Learned estimates of DFT results (not simulated directly).

crystal  symmetry  theory  predicted band gap [eV]
Br4 Sr1 Tl2  C2/m, #12  ML-HSE06  4.0
C12H14N4NiTe6  P1  ML-HSE06  1.0
F1 N8 Na1 Si4 Sr4  R-3m, #166  ML-HSE06  3.4
magnesium chloride  P4₂/nmc, #137  ML-GW (G0W0@r²SCAN)  8.5